A fitted model's guesses.

stack of two LiClO₂ monolayers
functional: ML-r²SCAN+rVV10
remark: this method failed a lab check
interfacial work of separation: 0.29 J/m²

TiN(001)/KBr(001) (rock salt type)
functional: ML-r²SCAN+rVV10 with HSE06 band edges
Ec − EF at the interface: 1.4 eV